These calculated values have been blurred a little, so none is exact

Formula, Space group, System, Functional, Binding energy for Ba_Hf(-2) + W_Hf(+2) → Ba_Hf–W_Hf(0) [eV]
monoclinic HfO2, P21/c, Ba substituting for Hf in the first coordination shell of W occupying one Hf site, approximate HSE06, 1.41